Estimates only: a machine-learned model predicted what each named method would give, and no value below is a calculation or measurement. Some random noise has been added.

The ML-predicted hybrid DFT (HSE06) data give the binding energy of the complex (neutral pair from neutral constituents, energy cost of separating the pair) for the Se_Te-S_i associate in zinc-blende ZnTe as about 0.54 eV.
The short answer is that the ML-predicted hybrid DFT (HSE06) binding energy of the complex (neutral defects, positive means attraction) for substitutional niobium on the tin site adjacent to a hafnium interstitial in α-SnO is about 0.07 eV.
Next is the Nb_Ti–Co_Ti center in rutile titanium dioxide (P4₂/mnm), where ML-predicted hybrid DFT (HSE06) puts the binding energy Eb (neutral defects, energy cost of separating the pair) at 2.6 eV.
The pair binding energy (neutral charge states, negative if unbound) obtained with ML-predicted hybrid DFT (HSE06) for hydrogen substituting for S in the first coordination shell of silicon occupying one S site in single-layer WS2 is 1.00 eV.
In the case of the C(O)–Sr(Be) pair in wurtzite beryllium oxide, the binding energy (positive if they attract) (between neutral defects) from ML-predicted hybrid DFT (HSE06) is about 1.1 eV.
